Machine-learning estimates, not calculations

estimated HSE06 gives a Li_i interstitial beside sulfur on the silicon site in silicon a binding energy associated with S_Si(+1) + Li_i(+1) → S_Si–Li_i(+2) of -0.16 eV.